# Neural-network predictions for materials that may not exist

At the ML-r²SCAN+rVV10 level, Rb₈UTe₆ (R3̄) shows a net magnetic moment of 0.017 μB per atom.
According to ML-r2SCAN, NiAg₂Zn₃ (P4/mmm) has a highest plasma frequency of 7.95 eV.
According to ML-r2SCAN, Y₃NiIn₃Bi₂ (P6̄2m) has a resistivity times mean free path along worst axis of 26.5 ×10⁻¹⁶ Ω m².
At the ML-r²SCAN+U level, AlIrTa2O8 (Cmm2) shows a magnetisation of 0.006 T.
According to ML-r²SCAN+U, TiMnCo₂O₆ (P6₃/m) has a predicted least direct gap of 1.11 eV.
According to ML-r2SCAN, LaCo₂GeB (I4mm) has a mean sound speed of 3.42 km/s.
At the ML-HSE06 with spin–orbit coupling level, Al0.375Ga0.625As0.0625Sb0.9375/InP0.75Sb0.25 on InP(001) shows a predicted second layer's gap of 0.69 eV.
According to ML-r2SCAN, RaAs₂O₆ (C2) has an electron polaron mass of 0.89 m_e.
According to ML-r²SCAN+U, MnTeS₄ (I4̄m2) has a daylight through a 10 nm film of 36.2 %.
According to ML-r²SCAN+rVV10 with HSE06 band edges, C2/m Zn₂V₂O₇(110) grown on Fm3̄m CaF₂(111) has a conduction offset (film less substrate) of -3.98 eV.
According to ML-r2SCAN, Mn₄AsZn (P1̄) (remark: probably metallic, and in good metals electrons carry most of the heat) has a minimum lattice thermal conductivity of 0.89 W/(m K).
At the ML-r2SCAN level, GdBi2O4Cl (P4/mmm) (at 300 K) shows a lattice thermal conductivity in 100 nm grains of 4.7 W/(m K).
At the ML-r2SCAN level, BaBi₂Ga₂O₇ (C2) shows a vibrational free energy (1000 K) of -301 meV/atom.
According to ML-r2SCAN, purple gold (Fm3̄m) has a widest phonon gap of 65 cm-1.
According to ML-r2SCAN, Y₄Co₃Pt (Pmm2) has a Young's modulus of 76 GPa.
At the ML-r2SCAN level, HfPd₂Ag₂ (Cmmm) shows a sunlight absorbed by an opaque piece of 44.7 %.